Approximate values: calculated results with some random noise added.

Checked the approximate HSE06 migration energy in the (0 0 1) plane for germanium hopping between interstitial positions in tin monoxide (SnO) (P4/nmm, tetragonal, 2+ charge state) and got about 0.5 eV.
Based on approximate HSE06, the 3D migration energy barrier E$_{m}$ for gallium hopping between interstitial positions in zinc selenide (ZnSe) (F$\bar{4}$3m, zinc-blende, 1+ charge state) is estimated at 0.95 eV.
Turning to chromium hopping between interstitial positions in aluminum nitride (AlN) (P6$_{3}$mc, wurtzite, 3+ charge state, unpaired electrons: 3), the approximate HSE06 migration energy in the (0 0 1) plane amounts to 1.9 eV.
For reference, the approximate r2SCAN migration energy barrier along the [0 1 0] direction for silver hopping between interstitial positions in IGZO (InGaZnO$_{4}$) (P2/m, ordered crystalline, 2+ charge state, unpaired electrons: 1) (remark: In r2SCAN a form with the displaced host atom further from the guest, or the host further rearranged, lies up to 0.2 eV below the lowest compact form) is about 0.81 eV.
The value we adopt for the approximate r2SCAN 3D migration energy barrier E$_{m}$ of tin hopping between interstitial positions in cadmium telluride (CdTe) (F$\bar{4}$3m, zinc-blende, 2+ charge state) is about 0.57 eV.
Property: migration energy in the (0 0 1) plane; system: Si migration by the interstitial mechanism in SnO (P4/nmm, tetragonal, charge +2) (remark: r2SCAN's barrier changed by +0.76 eV from the smaller supercell to the larger, so it may not be converged in the cell's size; The r2SCAN search in 216 sites also met a path whose top is at only about 1.3 eV); approximate HSE06 value: 1.7 eV.
With the approximate r2SCAN functional, the 3D migration energy barrier E$_{m}$ for copper hopping between interstitial positions in calcium fluoride (CaF$_{2}$) (Fm$\bar{3}$m, fluorite-type, 2+ charge state, unpaired electrons: 1) works out to 2.1 eV.
The approximate r2SCAN data give the 3D migration energy barrier E$_{m}$ for C migration by the interstitial mechanism in Cu (Fm-3m, fcc) as about 1.3 eV.
Property: migration energy barrier along the [0 1 0] direction; system: argon hopping between interstitial positions in alumina (Al$_{2}$O$_{3}$) (C2/m, θ-phase, neutral charge state); approximate HSE06 value: 0.1 eV.
At the approximate HSE06 level, the 3D migration energy barrier E$_{m}$ for migration of the La$_\text{Al}$–V$_\text{Al}$ pair in aluminum arsenide (AlAs) (F$\bar{4}$3m, zinc-blende, 3- charge state) is 2.73 eV.
Note on chlorine hopping between interstitial positions in disilicon dinitride oxide (Si$_{2}$N$_{2}$O) (Cmc2$_{1}$, orthorhombic, 1+ charge state): migration energy barrier along the [0 0 1] direction with approximate r2SCAN is 0.14 eV.
With approximate r2SCAN, the migration energy barrier along the [0 0 1] direction for migration of the Be$_\text{Ga}$–V$_\text{Ga}$ pair in gallium oxide (Ga$_{2}$O$_{3}$) (C2/m, β-phase, 4- charge state) (remark: The guest and the vacancy have formal charges of one sign, so they may repel, and be kept together only by the definition) is about 1.87 eV.
We consider migration of the As$_\text{N}$–V$_\text{N}$ pair in tantalum nitride (TaN) (P$\bar{6}$m2, WC-type), for which the approximate r2SCAN migration energy in the (0 0 1) plane is about 5.0 eV.
